Output of a DFT surrogate for possibly hypothetical materials (not calculations).

Formula; Symmetry; Method; Estimated energy band gap [eV]
orthorhombic Mn4VCu3B3WO12; Cmcm; ML-HSE06; 1.99
monoclinic Ba5Al3In2B5Cl10O15; P21; ML-DD-r2SCANH with spin-orbit coupling; 7.01
K3Bi2GaS6; R3m; ML-HSE06; 1.93
orthorhombic Ba3ScN3; Pnma; ML-DD-r2SCANH with spin-orbit coupling; 2.11
Ce4PbI8N4; C2/m; ML-HSE06; 1.38
rhombohedral AlGa2Fe2Cu8Ge6Au; R-3m; ML-HSE06; 0.00
Rb5GeO3(NH)(NH2); P1; ML-HSE06; 3.14
rhombohedral Sr3Y3ScTe8; R-3m; ML-HSE06; 0.00
trigonal KNbVCl6; P312; ML-HSE06; 1.67
monoclinic C9H15MnNO7P2; Cc; ML-HSE06; 4.29
tetragonal AgBiCu15Ga8Al7Se32; P-4; ML-HSEsol; 1.17
triclinic Ca(OF2)2(TiF6)2; P-1; ML-HSE06; 4.58